Approximate values from a learned model for known or invented materials:

Calculations on PbZr0.75Sn0.25O3/PbHf0.5Ti0.5O3 on AgNbO3(001) with an ML model of a dielectric-dependent hybrid + SOC (remark: this method failed a lab check) yield a hole barrier from the first layer into the second of -0.16 eV. Calculations on Ag0.5K0.5NbO3/BiSc0.75Al0.25O3, (001) orientation, at the in-plane lattice constant of SrHf0.25Ti0.75O3 with an ML model of a dielectric-dependent hybrid + SOC (remark: this method failed a lab check) yield a hole barrier from the first layer into the second of -0.46 eV. Calculations on SrZr0.25Sn0.75O3/La0.5Y0.5LuO3 on LaScO3(001) with an ML model of a dielectric-dependent hybrid + SOC (remark: this method failed a lab check) yield a hole barrier from the first layer into the second of -1.16 eV. With an ML model of a dielectric-dependent hybrid + SOC, we obtain for β-Ga2O3/β-In0.5Al1.5O3, (−201) orientation, at the in-plane lattice constant of β-In0.25Ga1.75O3 (remark: this method failed a lab check) a hole barrier from the first layer into the second of 0.14 eV. With an ML model of a dielectric-dependent hybrid + SOC, we obtain for LaSc0.25Ga0.75O3/LaScO3, (001) orientation, at the in-plane lattice constant of LaIn0.25Y0.75O3 (remark: this method failed a lab check) a hole barrier from the first layer into the second of 0.06 eV. Calculations on CaSnO3/LaGaO3, (001) orientation, at the in-plane lattice constant of SrZr0.25Sn0.75O3 with an ML model of a dielectric-dependent hybrid + SOC (remark: this method failed a lab check) yield a hole barrier from the first layer into the second of -0.71 eV. With an ML model of a dielectric-dependent hybrid + SOC, we obtain for AgSbO3/PbZrO3, (001) orientation, at the in-plane lattice constant of Ba0.5Sr0.5TiO3 (remark: this method failed a lab check) a hole barrier from the first layer into the second of -0.29 eV. With an ML model of a dielectric-dependent hybrid + SOC, we obtain for KTaO3/NaNbO3, (001) orientation, at the in-plane lattice constant of Ca0.5Pb0.5HfO3 (remark: this method failed a lab check) a hole barrier from the first layer into the second of -0.17 eV. With an ML model of a dielectric-dependent hybrid + SOC, we obtain for BaSnO3/KSb0.5Ta0.5O3, (001) orientation, at the in-plane lattice constant of PbSnO3 (remark: this method failed a lab check) a hole barrier from the first layer into the second of -0.16 eV. With an ML model of a dielectric-dependent hybrid + SOC, we obtain for SrZrO3/BiY0.5Al0.5O3, (001) orientation, at the in-plane lattice constant of Ba0.5Sr0.5TiO3 (remark: this method failed a lab check) a hole barrier from the first layer into the second of -1.01 eV. With an ML model of a dielectric-dependent hybrid + SOC, we obtain for Ag0.5K0.5NbO3/BaZrO3, (001) orientation, at the in-plane lattice constant of CaTiO3 (remark: this method failed a lab check) a hole barrier from the first layer into the second of 0.77 eV. With an ML model of a dielectric-dependent hybrid + SOC, we obtain for β-Ga2O3/β-Al0.25In0.5Ga1.25O3, (010) orientation, at the in-plane lattice constant of β-Al1.5In0.25Ga0.25O3 (remark: this method failed a lab check) a hole barrier from the first layer into the second of -0.21 eV. With an ML model of a dielectric-dependent hybrid + SOC, we obtain for β-AlGaO3/β-Al0.75Ga1.25O3 on β-Al1.5In0.25Ga0.25O3(001) (remark: this method failed a lab check) a hole barrier from the first layer into the second of -0.06 eV. Calculations on β-Al0.25In0.25Ga1.5O3/β-In0.25Ga1.75O3 on β-Al1.25In0.25Ga0.5O3(001) with an ML model of a dielectric-dependent hybrid + SOC (remark: this method failed a lab check) yield a hole barrier from the first layer into the second of 0.00 eV. Calculations on β-AlIn0.25Ga0.75O3/β-Al1.5In0.25Ga0.25O3 on β-Al0.25In0.25Ga1.5O3(−201) with an ML model of a dielectric-dependent hybrid + SOC (remark: this method failed a lab check) yield a hole barrier from the first layer into the second of 0.15 eV. With an ML model of a dielectric-dependent hybrid + SOC, we obtain for LaAlO3/NaTaO3 on LaAlO3(001) (remark: this method failed a lab check) a hole barrier from the first layer into the second of 0.29 eV. Calculations on La0.5Bi0.5Sc0.5In0.5O3/BaTiO3, (001) orientation, at the in-plane lattice constant of PrScO3 with an ML model of a dielectric-dependent hybrid + SOC (remark: this method failed a lab check) yield a hole barrier from the first layer into the second of 0.54 eV. With an ML model of a dielectric-dependent hybrid + SOC, we obtain for Sr0.5Pb0.5TiO3/CaTiO3 on LSAT(001) (remark: this method failed a lab check) a hole barrier from the first layer into the second of 1.30 eV. With an ML model of a dielectric-dependent hybrid + SOC, we obtain for La0.5Y0.5Al0.5Ga0.5O3/LaScO3, (001) orientation, at the in-plane lattice constant of KTaO3 (remark: this method failed a lab check) a hole barrier from the first layer into the second of -0.16 eV. Calculations on SrZrO3/KNb0.5Ta0.5O3, (001) orientation, at the in-plane lattice constant of NdScO3 with an ML model of a dielectric-dependent hybrid + SOC (remark: this method failed a lab check) yield a hole barrier from the first layer into the second of -0.45 eV. Calculations on Ag0.5K0.5NbO3/KNbO3, (001) orientation, at the in-plane lattice constant of SrHfO3 with an ML model of a dielectric-dependent hybrid + SOC (remark: this method failed a lab check) yield a hole barrier from the first layer into the second of 0.15 eV. Calculations on β-Ga1.5Al0.5O3/β-Ga0.75Al1.25O3, (−201) orientation, at the in-plane lattice constant of β-AlGaO3 with an ML model of a dielectric-dependent hybrid + SOC (remark: this method failed a lab check) yield a hole barrier from the first layer into the second of 0.27 eV. Calculations on β-AlIn0.5Ga0.5O3/β-Al0.5Ga1.5O3 on β-Ga2O3(−201) with an ML model of a dielectric-dependent hybrid + SOC (remark: this method failed a lab check) yield a hole barrier from the first layer into the second of 0.26 eV. Calculations on Ag0.5K0.5NbO3/LaAlO3, (001) orientation, at the in-plane lattice constant of LaAlO3 with an ML model of a dielectric-dependent hybrid + SOC (remark: this method failed a lab check) yield a hole barrier from the first layer into the second of 0.78 eV. With an ML model of a dielectric-dependent hybrid + SOC, we obtain for SrTi0.25Sn0.75O3/Ca0.5Ba0.5ZrO3, (001) orientation, at the in-plane lattice constant of SrHfO3 (remark: this method failed a lab check) a hole barrier from the first layer into the second of 0.13 eV. With an ML model of a dielectric-dependent hybrid + SOC, we obtain for KNbO3/SrGeO3 on BaHf0.75Sn0.25O3(001) (remark: this method failed a lab check) a hole barrier from the first layer into the second of -0.05 eV. Calculations on β-Ga1.5Al0.5O3/β-Al0.25In0.25Ga1.5O3, (010) orientation, at the in-plane lattice constant of β-Al0.25Ga1.75O3 with an ML model of a dielectric-dependent hybrid + SOC (remark: this method failed a lab check) yield a hole barrier from the first layer into the second of 0.04 eV. With an ML model of a dielectric-dependent hybrid + SOC, we obtain for PbHfO3/Pb0.5Ba0.5SnO3, (001) orientation, at the in-plane lattice constant of LaAl0.5Y0.5O3 (remark: this method failed a lab check) a hole barrier from the first layer into the second of 0.82 eV. With an ML model of a dielectric-dependent hybrid + SOC, we obtain for KSb0.5Nb0.5O3/CaZrO3, (001) orientation, at the in-plane lattice constant of KTaO3 (remark: this method failed a lab check) a hole barrier from the first layer into the second of 0.01 eV. With an ML model of a dielectric-dependent hybrid + SOC, we obtain for NaTaO3/KNb0.5V0.5O3, (001) orientation, at the in-plane lattice constant of KTaO3 (remark: this method failed a lab check) a hole barrier from the first layer into the second of -0.18 eV. With an ML model of a dielectric-dependent hybrid + SOC, we obtain for β-Al0.5In0.25Ga1.25O3/β-Al1.5In0.5O3 on β-In2O3(010) (remark: this method failed a lab check) a hole barrier from the first layer into the second of 0.38 eV. Calculations on β-Ga2O3/β-Ga0.5Al1.5O3, (−201) orientation, at the in-plane lattice constant of β-LuScO3 with an ML model of a dielectric-dependent hybrid + SOC (remark: this method failed a lab check) yield a hole barrier from the first layer into the second of 0.29 eV.